Estimated by a model fitted to DFT

Compound  Functional  Work of separation per unit area [J/m²]
RbCaF3 (110) grown on BiPO4 (10-10)  ML-predicted r²SCAN+rVV10  1.1